Surrogate-model predictions

We ran estimated r2SCAN+rVV10 on an Ag(111)/TiC(110) (rock salt structure) stack (remark: this method has passed no lab check, and failed one on pairs that react) and found that its ideal work of separation (W_sep) is 2.46 J/m2.
We ran estimated r2SCAN+rVV10 on the CsAu(110) [Pm-3m]/ZnPtF6(12-32) [R-3] interface and found that its separation work is 1.11 J/m2.
We ran estimated r2SCAN+rVV10 on the BiInO3(100) [Pna2_1]/SrZrO3(001) [Pnma] interface and found that its separation work is 2.56 J/m2.
When the ThRh3(111) [Pm-3m]/MoO2(100) [P2_1/c] interface is calculated with estimated r2SCAN+rVV10, the separation work is 2.15 J/m2.
We ran estimated r2SCAN+rVV10 on the RhTe(10-10) [P6_3/mmc]/CaSe(100) [Fm-3m] interface (remark: this method failed a lab check: work of separation) and found that its separation work is 0.3 J/m2.
When the Zr2InN(10-10) [P6_3/mmc]/Rb2O(110) [Fm-3m] interface is calculated with estimated r2SCAN+rVV10 (remark: this method failed a lab check: work of separation), the separation work is 0.51 J/m2.
When Pna21 BeSiN2(100) on Ibam SiS2(100) is calculated with estimated r2SCAN+rVV10, the separation work is 0.38 J/m2.
When P63/mmc Tl(0001) on Ibam SiS2(010) is calculated with estimated r2SCAN+rVV10 (remark: this method failed a lab check: work of separation), the separation work is 0.26 J/m2.